According to ML-r2SCAN+rVV10, monoclinic La<sub>3</sub>BO<sub>6</sub> in C2/c has a formation energy of -3.58 eV/atom.

At the ML-HSE06 level, the (311) face of cubic Y<sub>2</sub>MgO<sub>4</sub> in Fd-3m (from the bulk band edges) shows an ionization potential of 5.93 eV.

According to ML-r²SCAN, c-BN(110) contacted by Li has an interface energy of 2.46 J/m².

According to ML-r2SCAN, quasi-harmonic to first order, K2NaErF6 in Fm-3m has a mean linear thermal expansion at 300 K by r2SCAN of 28.9 10⁻⁶/K.

At the ML-HSE06 level, monoclinic TlFe<sub>4</sub>Ag<sub>5</sub>F<sub>18</sub> in P2<sub>1</sub>/c shows an estimated band gap of 3.12 eV.

According to ML-r2SCAN+rVV10, the monoclinic Ni<sub>3</sub>Sn<sub>4</sub>(001)/orthorhombic GeS(001) interface, coincidence cell 2 (remark: this method failed a lab check) has a work of separation of 0.83 J/m².

According to ML-r²SCAN, silicon magnesium oxynitride glass (Mg/(Si+Mg) = 0.22, N/(N+O) = 0.15) (remark: a learned potential made the glass) has a static dielectric constant of 5.87.

According to ML-r²SCAN, the (001) face of monoclinic La<sub>4</sub>PtSe<sub>2</sub>S in P2/m has a surface energy of 1.00 J/m2.